Estimated by a model fitted to DFT

- Li (110)/Ta-terminated TaN (10−11) (tungsten carbide structure) stack: ML-predicted r2SCAN+rVV10 (remark: this method has passed no lab check, and failed one on pairs that react) work of separation 2.13 J/m²
- P6/mmm NbAu2(11-20) on I-42d AgAlSe2(110): ML-predicted r2SCAN+rVV10 (remark: this method failed a lab check: work of separation) work of separation 1.69 J/m²
- RuAl (111) [Pm-3m]/Al (111) [Fm-3m] interface: ML-predicted r2SCAN+rVV10 work of separation 5.22 J/m²
- HfB2 (11-20) [P6/mmm]/Sr (0001) [P63/mmc] interface: ML-predicted r2SCAN+rVV10 work of separation 2.18 J/m²
- I4/mcm TiSb2(101) on Fm-3m Na2S(110): ML-predicted r2SCAN+rVV10 (remark: this method failed a lab check: work of separation) work of separation 0.73 J/m²
- Al(111) on Al-ended Ti2AlC(0001) (211 MAX structure): ML-predicted r2SCAN+rVV10 (remark: this method has passed no lab check, and failed one on pairs that react) work of separation 2.07 J/m²
- InN (11-20) [P63mc]/InGaSb2 (112) [P-4m2] [zincblende (110)] interface: ML-predicted r2SCAN+rVV10 work of separation 1.3 J/m²
- MoO2 (100) [P21/c]/Co2MnGa (110) [Fm-3m] interface: ML-predicted r2SCAN+rVV10 work of separation 2.02 J/m²
- CoGa3 (111) [P42/mnm]/RuTe2 (111) [Pa-3] interface: ML-predicted r2SCAN+rVV10 (remark: this method failed a lab check: work of separation) work of separation 2.02 J/m²
- Fm-3m LaMg3(100) on P-31c Ti3O(10-11): ML-predicted r2SCAN+rVV10 work of separation 2.34 J/m²
- Ta (110)/Ga2O3 (100) (β-gallia structure) stack: ML-predicted r2SCAN+rVV10 (remark: this method failed a lab check: a work of adhesion's change between two substrates) work of separation 2.09 J/m²
- Cr3Si (111) [Pm-3n]/HfS2 (0001) [P-3m1] interface: ML-predicted r2SCAN+rVV10 (remark: this method failed a lab check: work of separation) work of separation 1.93 J/m²
- V3Si (100) [Pm-3n]/Rb2CaH4 (001) [I4/mmm] interface: ML-predicted r2SCAN+rVV10 (remark: this method failed a lab check: work of separation) work of separation 1.14 J/m²
- TaN (10-10) [P-6m2]/K2PtS2 (011) [Immm] interface: ML-predicted r2SCAN+rVV10 (remark: this method failed a lab check: work of separation) work of separation 0.56 J/m²
- Li(110) on Ni2Si(210) (Co2Si structure): ML-predicted r2SCAN+rVV10 (remark: this method has passed no lab check, and failed one on pairs that react) work of separation 2.35 J/m²
- LaZn5 (10-10) [P6/mmm]/NbPd3 (001) [I4/mmm] interface: ML-predicted r2SCAN+rVV10 work of separation 3.45 J/m²